Machine-learning estimates, not calculations

At the estimated r2SCAN+rVV10 level, I4/mcm Ta2B(101) on Fm-3m Co2MnSi(110) shows a work of separation of 4.41 J/m².